Estimated by a model fitted to DFT

## Fm-3m Al(110) on P63/mmc Hf2S(0001)
estimated r²SCAN+rVV10 results
work of separation W_sep: 3.4 J m⁻²

## B-terminated NbB2(0001) (aluminium diboride type) with a La(111) overlayer
estimated r²SCAN+rVV10 results
remark: this method has passed no lab check, and failed one on pairs that react
work of separation W_sep: 4 J m⁻²

## I4/mmm In(101) on R3m MoS2(0001)
estimated r²SCAN+rVV10 results
remark: this method failed a lab check: work of separation
work of separation W_sep: 0.5 J m⁻²

## Fm-3m Li2S(111) on top of P213 RuGe(100)
estimated r²SCAN+rVV10 results
work of separation W_sep: 1 J m⁻²

## P63/mmc PtSb(10-10) on I4/mcm CoSn2(100)
estimated r²SCAN+rVV10 results
work of separation W_sep: 1.2 J m⁻²

## Pb(001) on B-ended ZrB2(0001) (aluminium diboride structure)
estimated r²SCAN+rVV10 results
remark: this method has passed no lab check, and failed one on pairs that react
work of separation W_sep: 2.1 J m⁻²

## TaN-terminated TaN(11−21) (ε-TaN structure) with an Al(111) overlayer
estimated r²SCAN+rVV10 results
remark: this method has passed no lab check, and failed one on pairs that react
work of separation W_sep: 2.5 J m⁻²

## P63/mmc Al5C3N(0001) on top of Fm-3m ThO2(111)
estimated r²SCAN+rVV10 results
work of separation W_sep: 0.8 J m⁻²

## Pm-3m NbIr3(110) on top of I4/mcm W5Si3(110)
estimated r²SCAN+rVV10 results
work of separation W_sep: 5.3 J m⁻²

## P63/mmc K3P(10-10) on top of R-3m RbLuO2(0001)
estimated r²SCAN+rVV10 results
work of separation W_sep: 0.5 J m⁻²

## Pnma ZrGe(010) on P4132 Ta3Al2C(100)
estimated r²SCAN+rVV10 results
work of separation W_sep: 3.2 J m⁻²

## Pnma IrGe(011) on Pm-3m HoHg(100)
estimated r²SCAN+rVV10 results
work of separation W_sep: 3.6 J m⁻²